Estimated by a model fitted to DFT

Im-3m Na(110) on Pm-3m VIr3(110) by estimated r2SCAN+rVV10 => separation work 1.8 J/m2
GeO2(110) (rutile structure)–Ga(010) interface by estimated r2SCAN+rVV10 (remark: this method failed a lab check: a work of adhesion's change between two substrates) => ideal work of separation (W_sep) 1.5 J/m2
GaN(11−20) (wurtzite type)–Sc(0001) interface by estimated r2SCAN+rVV10 (remark: this method failed its lab check) => ideal work of separation (W_sep) 3.4 J/m2
I4/mmm Ba4As2O(001)/I-42m Cu2CdSnS4(001) junction by estimated r2SCAN+rVV10 => separation work 0.8 J/m2